MnSb2Se4 in C2/m, calculated at 300 K
functional: ML-r2SCAN+rVV10
lattice thermal conductivity: 1.33 W/(m K)

K2Ga2Al2P4O18H2 in P-1
functional: ML-r2SCAN meta-GGA
elastic constant (C33): 141 GPa